## amorphous Zr68B27Ir5
ML-r2SCAN results
remark: a learned potential made the glass; the modulus is about 15% above a fully relaxed glass's
Young's modulus: 105 GPa

## amorphous Si55Al45 oxynitride with 21% N
ML-r2SCAN results
remark: a learned potential made the glass
formation energy: -2.54 eV/atom

## Bi2TeSeS in Cc, #9
ML-r²SCAN+rVV10 results
estimated band gap: 0.87 eV

## crystalline Mn3ZrC4 on an a-HfO2 substrate, interfacial oxygen 7 nm⁻²
ML-r2SCAN results
remark: a learned potential made the glass
unrelaxed work of separation: 2.88 J/m²

## Si(001) with a Ni3B overlayer, with interfacial Ba
ML-r²SCAN with HSE06 band edges results
remark: this method failed a lab check
electron barrier: 0.36 eV

## C7H10OS4Si in Cmc21, at 300 K
ML-r²SCAN+rVV10 results
isotopically pure lattice thermal conductivity: 1.49 W/(m K)

## calcium selenide (CaSe) in Fm-3m, #225, H_i center
ML-r²SCAN with HSE06 band edges results
remark: further charges may be stable
transition level above valence band (+1/0): 1.65 eV

## La3Cu8Si7 (lanthanum copper silicide) in C2/m, #12
ML-PBEsol results
estimated band gap: 0.00 eV